1. RbAsO3 [Cmmm, orthorhombic], absolute temperature 300 K: ML-r2SCAN lattice thermal conductivity along [001] 1.72 W m⁻¹ K⁻¹
2. Ca4As2Se [I-42d, tetragonal], absolute temperature 300 K: ML-r2SCAN lattice thermal conductivity along [001] 1.99 W m⁻¹ K⁻¹
3. Ba2SnGeF12 [C2/c, monoclinic], absolute temperature 300 K: ML-r2SCAN lattice thermal conductivity along [001] 0.91 W m⁻¹ K⁻¹
4. thallium tantalum tungsten oxide TlTaWO6 [Ima2, orthorhombic], absolute temperature 300 K: ML-r2SCAN lattice thermal conductivity along [001] 1.25 W m⁻¹ K⁻¹
5. manganese hafnium oxide MnHf2O6 [C2/c, monoclinic], absolute temperature 300 K: ML-r2SCAN+U lattice thermal conductivity along [001] 7.2 W m⁻¹ K⁻¹
6. Sc4N2S3 [C2/m], at 300 K: ML-r2SCAN lattice thermal conductivity along [001] 7.9 W m⁻¹ K⁻¹
7. MgNbO3Cl [P-1, triclinic], absolute temperature 300 K: ML-r2SCAN lattice thermal conductivity along [001] 3.9 W m⁻¹ K⁻¹
8. barium yttrium tantalum oxide Ba4YTaO8 [Cmmm, orthorhombic], absolute temperature 300 K: ML-r2SCAN+U lattice thermal conductivity along [001] 2.63 W m⁻¹ K⁻¹
9. aluminium antimonate [P21/c, monoclinic], absolute temperature 300 K: ML-r2SCAN lattice thermal conductivity along [001] 31.4 W m⁻¹ K⁻¹
10. RbNiPO4 [Cmce, orthorhombic], absolute temperature 300 K: ML-r2SCAN lattice thermal conductivity along [001] 2.38 W m⁻¹ K⁻¹
11. Ba6HfZr2O12 [P-1], at 300 K: ML-r2SCAN+U lattice thermal conductivity along [001] 1.97 W m⁻¹ K⁻¹
12. SmMn(SeO3)2Br [P-1, triclinic], absolute temperature 300 K: ML-r2SCAN+U lattice thermal conductivity along [001] 1.29 W m⁻¹ K⁻¹
13. MgZnS2 [P3m1], at 300 K: ML-r2SCAN+rVV10 lattice thermal conductivity along [001] 16.1 W m⁻¹ K⁻¹
14. K2Ru3V2O8(CO3) [P63/m, hexagonal], absolute temperature 300 K: ML-r2SCAN+U lattice thermal conductivity along [001] 3.26 W m⁻¹ K⁻¹
15. magnesium cobalt oxide Mg2CoO5 [Cmc21, orthorhombic], absolute temperature 300 K: ML-r2SCAN lattice thermal conductivity along [001] 5.9 W m⁻¹ K⁻¹
16. Y2MgScTe2AsO12 [P21, monoclinic], absolute temperature 300 K: ML-r2SCAN lattice thermal conductivity along [001] 2.12 W m⁻¹ K⁻¹
17. NaGd4H3Br8 [Pm, monoclinic], absolute temperature 300 K: ML-r2SCAN lattice thermal conductivity along [001] 0.72 W m⁻¹ K⁻¹
18. BaP2TeS8 [P21, monoclinic], absolute temperature 300 K: ML-r2SCAN+rVV10 lattice thermal conductivity along [001] 0.77 W m⁻¹ K⁻¹
19. potassium platinum oxide K8PtO6 [R-3, rhombohedral], absolute temperature 300 K: ML-r2SCAN lattice thermal conductivity along [001] 1.69 W m⁻¹ K⁻¹
20. Ga2CF2 [P-3m1, trigonal], absolute temperature 300 K: ML-r2SCAN+rVV10 lattice thermal conductivity along [001] 4.2 W m⁻¹ K⁻¹
21. cobalt nickel oxide Co2Ni3O8 [Cmme, orthorhombic], absolute temperature 300 K: ML-r2SCAN+U lattice thermal conductivity along [001] 33.6 W m⁻¹ K⁻¹
22. Na3Sm(CO3)3 [Ama2, orthorhombic], absolute temperature 300 K: ML-r2SCAN lattice thermal conductivity along [001] 1.09 W m⁻¹ K⁻¹
23. calcium ferrite-type strontium samarium oxide, absolute temperature 300 K: ML-r2SCAN lattice thermal conductivity along [001] 1.96 W m⁻¹ K⁻¹
24. Ca2Zn2Sb2O [P-1, triclinic], absolute temperature 300 K: ML-r2SCAN+rVV10 lattice thermal conductivity along [001] 1.58 W m⁻¹ K⁻¹
25. ZrTe2O8 [C2/c, monoclinic], absolute temperature 300 K: ML-r2SCAN lattice thermal conductivity along [001] 11.0 W m⁻¹ K⁻¹
26. CrV(PSe4)2F2 [P-1, triclinic], absolute temperature 300 K: ML-r2SCAN+U lattice thermal conductivity along [001] 1.05 W m⁻¹ K⁻¹
27. RbNa2HoSi6O15 [Imma], at 300 K: ML-r2SCAN lattice thermal conductivity along [001] 1.74 W m⁻¹ K⁻¹
28. sodium scandium oxide NaScO2 [P-1, triclinic], absolute temperature 300 K: ML-r2SCAN lattice thermal conductivity along [001] 6.3 W m⁻¹ K⁻¹
29. BiAsO3 [Pna21, orthorhombic], absolute temperature 300 K: ML-r2SCAN lattice thermal conductivity along [001] 1.75 W m⁻¹ K⁻¹
30. copper zinc oxide Cu2ZnO3 [Pmmn, orthorhombic], absolute temperature 300 K: ML-r2SCAN lattice thermal conductivity along [001] 4.9 W m⁻¹ K⁻¹
31. Gd2Mn3CuTeO13 [P1], at 300 K: ML-r2SCAN+U lattice thermal conductivity along [001] 3.7 W m⁻¹ K⁻¹
32. Sr2SnP4 [Fdd2], at 300 K: ML-r2SCAN+rVV10 lattice thermal conductivity along [001] 2.34 W m⁻¹ K⁻¹